Surrogate-model predictions

## baddeleyite-type HfO2, As on Hf's site next to Mg on Hf's site
ML-estimated HSE06 results
reaction energy gain for As_Hf(+1) + Mg_Hf(0) → As_Hf–Mg_Hf(+1): 0.71 eV

## 4H-SiC (P63mc), nearest-neighbor pair of Na substituting for Si and Cl at a Si site
surrogate HSE06 results
binding energy (attraction positive) for Cl_Si(+1) + Na_Si(-1) → Cl_Si–Na_Si(0): 3.03 eV